# ML estimates for real and hypothetical materials (not calculations)

We ran ML-DFT-r2SCAN on the Ti host with Ga solute at T = 500 K and found that its ΔG_seg at grain boundaries is -0.24 eV.
We ran ML-RPBE on ErNiSn2 (131) (No. 65) and found that its S adsorption energy (RPBE) is -1.72 eV.
We ran ML-DFT-r2SCAN on the Ti–Si antisite pair in Ti19Si9BiC3 (No. 156) (charge: 0) and found that its total energy change on exchanging the positions of two nearby atoms is 2.88 eV.
When a Tm substitutional on Cu in Cu2TaAlSe2S2 (No. 5) is calculated with ML-r2SCAN with HSE06 band edges (remark: further charges may be stable; 4f levels left out), the trap level E_t − E_v (+/0) is 1.19 eV.
We ran ML-DFT-HSE06 on Na2TcI6 (No. 148) and found that its high-frequency dielectric constant ε_∞ is 4.98.
We ran ML-r2SCAN, quasi-harmonic to first order on CuNiV4Se12 (C2) and found that its mean linear thermal expansion coefficient at 300 K from r2SCAN is 13.5 ppm/K.
We ran ML-DFT-r2SCAN on Li2OsF6 (No. 162) and found that its conduction-band effective mass is 28 m_e.
We ran ML-HSE06 + SOC on the ZnxCd1−xSe (x = 0.5625)/In0.875Al0.125As0.1875P0.8125 heterojunction, (001) orientation, at the in-plane lattice constant of InP (remark: this method failed a lab check) and found that its valence band discontinuity ΔE_v (positive if higher in Zn0.5625Cd0.4375Se) is -0.42 eV.
We ran ML-r2SCAN+rVV10 on Pm-3m RuAl(110) on Ia-3 Mg3P2(100) (remark: this method failed a lab check) and found that its ideal work of separation is 2.09 J/m².
We ran ML-DFT-r2SCAN on Nb6Re8GeIr2C5 (No. 164) and found that its plasma frequency ω_p is 3.23 eV.
When BaTiO2(O2) (No. 33) is calculated with ML-DFT-r2SCAN, the predicted band-gap energy is 3.46 eV.
We ran ML-DFT-r2SCAN on a dilute Al impurity in calcium (Ca) (No. 225) and found that its E_sol relative to the pure solute element is -0.06 eV.
When MgCdZnS3 (010) (No. 9) is calculated with ML-r2SCAN+rVV10, the E_vac − E_VBM is 6.55 eV.
When tetragonal CoSn2(101)/tetragonal Sr2TiO4(001) is calculated with ML-r2SCAN+rVV10 with HSE06 band edges (remark: this method failed a lab check), the E_c − E_F at the interface is 0.60 eV.
We ran ML-r2SCAN with hybrid band edges on amorphous Si0.6Sc0.4O1.8 on monolayer MoSe2 (remark: a learned potential made the glass; this method failed a lab check) and found that its conduction band discontinuity ΔE_c (positive if higher in Si0.6Sc0.4O1.8) is 2.25 eV.
We ran ML-DFT-r2SCAN on TiNi14Si (No. 12) and found that its predicted band-gap energy is 0.00 eV.